Machine-learning estimates for known or invented materials

crystal & symmetry & system & theory & result \\
\hline
Fe3N & I-4 & neutral N vacancy, N-rich & ML-r2SCAN meta-GGA & ΔM$_{tot}$ 1.0 Bohr magnetons \\
Nb4SnC2In & P-6m2 & - & ML-r2SCAN meta-GGA & interband part of Im ε(ω) at a photon energy of 1.5 eV 21 \\
Pnnm FeSe2(101) on R-3m MgB9N(0001) & - & - & ML-r2SCAN+rVV10 & interface dipole potential step ΔV 0.3 eV \\
MgErRbTe$_3$ & Cmcm & - & ML-r2SCAN+rVV10 & transverse sound velocity 1.6 km/s \\
Rh$_3$RuPd$_2$Y$_5$Ce$_3$ & P$\bar{4}$m2 & - & ML-r2SCAN meta-GGA & volume-normalised absorption cross-section of a small spherical particle in water over 700–1350 nm 5.5 μm²/μm³ \\
AuLa$_2$Ge & P2$_1$/m & - & ML-r2SCAN meta-GGA & intensity reflection coefficient at 450 nm 44 % \\
Ru$_6$PdTa$_5$ & Immm & - & ML-r2SCAN meta-GGA & intensity reflection coefficient at 650 nm 56 % \\
Fe$_2$MnB & Amm2 & - & ML-r2SCAN meta-GGA & cohesive energy per atom 4.8 eV/atom \\
Ta$_3$HfC$_2$ & Ama2 & - & ML-r2SCAN meta-GGA & F$_{vib}$(298 K) 19 meV atom⁻¹ \\
Fe$_4$ZnBaO$_8$ & C2/m & - & ML-r2SCAN+U & first-order pressure coefficient of the electronic gap -10 meV/GPa \\
L21 ZrCo$_2$Si & - & - & ML-r2SCAN meta-GGA & electronic DOS at the Fermi energy 0.18 per eV per atom \\
C$_8$H$_{16}$Br$_4$Se$_4$Sn & Cmcm & - & ML-r2SCAN + SOC & conduction-band spin-splitting constant α 0.000 eV Å \\
MgSrO$_2$ & P4/nmm & - & ML-r2SCAN meta-GGA & electron polaron stabilization energy 148 meV \\
FeGa$_3$AlP$_3$ & I$\bar{4}$ & - & ML-r2SCAN meta-GGA & maximum thickness-shear electromechanical coupling coefficient k² 1 % \\
Ti$_7$Sb$_4$MoC$_6$ & P$\bar{3}$m1 & - & ML-r2SCAN meta-GGA & cohesive energy per atom 6.0 eV/atom \\
Ag2PuCl6 & I4/mmm & - & ML-r2SCAN+rVV10 shifted to the HSE06 gap & direct-transition absorption onset at α = 10 × 10⁴ cm⁻¹ 2.2 eV \\